Machine-learning estimates (not simulated directly)

crystal  symmetry  case  theory  remark  result
LiZn6Ga2YTe9  Cm  -  ML-r2SCAN+rVV10  -  shear modulus G 20.4 GPa
Li4 Sb2 Sr1  R-3m, #166  Sb_i defect  ML-r2SCAN with HSE06 band edges  further charges may be stable  acceptor ionization energy (0/-) 0.55 eV
TlH3  R-3c  H vacancy  ML-DD-RSH-CAM  further charges may be stable  acceptor ionization energy (0/-) 1.82 eV
Li1 S3 Sb1 Sr1  P2_1/c, #14  -  ML-r2SCAN  -  mh* 1.19 m₀